Surrogate-model predictions

polar orthorhombic HfO2, W on Hf's site next to interstitial Cu
functional: estimated HSE06
remark: shallow levels aren't counted
ε(+3/+2) − E_V: 2.87 eV

SiC, P_int carrying total charge +1, 4H
functional: ML-estimated r2SCAN
rate-limiting migration barrier: 1.59 eV